Values estimated by a neural network for materials that may not exist (not simulated directly)

According to ML-r²SCAN, As in Al at 700 K has a ΔG_seg at grain boundaries of -0.47 eV. According to ML-r²SCAN, Mn in Al at 800 K has a ΔG_seg at grain boundaries of -0.09 eV. At the ML-r²SCAN level, Cd in Pt at 500 K shows a ΔG_seg at grain boundaries of -0.22 eV. According to ML-r²SCAN, Ti with Pd in solid solution (450 K) has a ΔG_seg at grain boundaries of -0.33 eV. According to ML-r²SCAN, Sn in Ru at 850 K has a ΔG_seg at grain boundaries of -0.68 eV. According to ML-r²SCAN, Pt in Co at 550 K has a ΔG_seg at grain boundaries of -0.31 eV. According to ML-r²SCAN, Se in Ag at 500 K has a ΔG_seg at grain boundaries of -0.34 eV. According to ML-r²SCAN, N in Ni at 450 K has a ΔG_seg at grain boundaries of -0.91 eV. At the ML-r²SCAN level, Rh with Be in solid solution (700 K) shows a ΔG_seg at grain boundaries of -0.59 eV. At the ML-r²SCAN level, Cu with Se in solid solution (700 K) shows a ΔG_seg at grain boundaries of -0.80 eV. At the ML-r²SCAN level, Pt with V in solid solution (400 K) shows a ΔG_seg at grain boundaries of -0.02 eV. At the ML-r²SCAN level, Ag with Mg in solid solution (800 K) shows a ΔG_seg at grain boundaries of -0.13 eV.